formula	space group	functional	estimated band gap E_g [eV]
BeK₂SiO₄	P6₃mc, hexagonal	ML-GW (G0W0 from r2SCAN)	7.79